Ge3Ni4OPr2 [P4mm] | ML-DFT-r2SCAN | E_form -0.98 eV atom⁻¹
SrSn2As2 (0001)/GeS (100) | ML-r²SCAN+rVV10 with HSE06 band edges (remark: this method failed a lab check) | n-SBH 0.58 eV
Sr2IrO5 [Pna21], (100) surface | ML-DFT-r2SCAN | ionization energy 4.12 eV
BCs2GaSe4 [P-1], V_{Se}^{×} center, selenium-rich environment | ML-r²SCAN+rVV10 | E_f 2.35 eV